Properties predicted by machine learning for real and hypothetical materials.

Formula, Space group, Method, Bulk elastic modulus [GPa]
Ba2Ca4Te6Au3F6, P3m1, ML-r2SCAN+rVV10, 51.1
Sr6Ca3Hf2Sn2O17, F-43m, ML-r2SCAN meta-GGA, 122
LiCu6In3, P2_1/m, ML-r2SCAN meta-GGA, 100
La2NiScS5, Cmc2_1, ML-r2SCAN meta-GGA, 76
KRb3Nb4O12, P-1, ML-r2SCAN+rVV10, 45.0
Ta4VW2Sn2, I4/mmm, ML-r2SCAN meta-GGA, 183
Sr2Mg2TiCuPd5, I4/mmm, ML-r2SCAN meta-GGA, 73
Hf6Sc2Mn6Sn7Ge7, I-4m2, ML-r2SCAN meta-GGA, 93